Estimates, from a fitted model

For each compound: ML-estimated elastic modulus [GPa]; ML-estimated energy of formation [eV/at.]; ML-estimated Debye temperature [K]; ML-estimated hardness [GPa]
GaMoSi, 292 -0.35 518 7.8
TiMnS, 190 -1.08 452 6.3
Dy3NbS7, 101 -1.92 304 4.0
Sb₀.₁₆Bi₁.₈₄Se₃, 45.6 -0.28 171 1.0
ErN2C2, 74 -0.66 301 4.0
Cu3Rh, 151 -0.01 331 2.6
FeF, 87 -1.75 376 2.8
Ti₀.₃Hf₀.₇, 127 -0.04 250 2.3